BaSi4Ni3Se5 (space group I-42d); ML-r2SCAN meta-GGA; bare plasma frequency ω$_{pl}$ 1.33 eV
Mo$_{2}$WV$_{2}$ (space group No. 31); ML-r2SCAN meta-GGA; bare plasma frequency ω$_{pl}$ 6.35 eV
Au$_{6}$MnSb (space group No. 123); ML-r2SCAN meta-GGA; bare plasma frequency ω$_{pl}$ 4.99 eV
ordered Ba$_{0.125}$Ca$_{0.875}$ (space group No. 71); ML-r2SCAN meta-GGA; bare plasma frequency ω$_{pl}$ 2.37 eV
Zr$_{2}$GaMg$_{9}$ (space group No. 123); ML-r2SCAN meta-GGA; bare plasma frequency ω$_{pl}$ 3.61 eV
Sn$_{6}$Zr$_{5}$La$_{5}$ (space group No. 38); ML-r2SCAN meta-GGA; bare plasma frequency ω$_{pl}$ 1.63 eV
Ge$_{5}$Ga$_{6}$ (space group No. 12); ML-r2SCAN meta-GGA; bare plasma frequency ω$_{pl}$ 2.50 eV
MnZn3 (space group Pm-3m); ML-r2SCAN meta-GGA; bare plasma frequency ω$_{pl}$ 4.96 eV
Sr3Si2 (space group C2/c); ML-r2SCAN meta-GGA; bare plasma frequency ω$_{pl}$ 1.20 eV
Ba2ZrRh4As3 (space group P-4m2); ML-r2SCAN meta-GGA; bare plasma frequency ω$_{pl}$ 2.42 eV
CrMo$_{3}$V$_{4}$ (space group No. 123); ML-r2SCAN meta-GGA; bare plasma frequency ω$_{pl}$ 6.31 eV
Co$_{20}$Ta$_{2}$Tb$_{3}$B$_{20}$ (space group No. 137); ML-r2SCAN meta-GGA; bare plasma frequency ω$_{pl}$ 1.75 eV
Hf2NbPt (space group P4/mmm); ML-r2SCAN meta-GGA; bare plasma frequency ω$_{pl}$ 5.05 eV
Ga$_{10}$Ce$_{3}$Yb$_{4}$Ba$_{3}$ (space group No. 25); ML-r2SCAN meta-GGA; bare plasma frequency ω$_{pl}$ 1.43 eV
InBiZrMg (space group No. 47); ML-r2SCAN meta-GGA; bare plasma frequency ω$_{pl}$ 5.17 eV
FPtZn (space group No. 62); ML-r2SCAN meta-GGA; bare plasma frequency ω$_{pl}$ 4.09 eV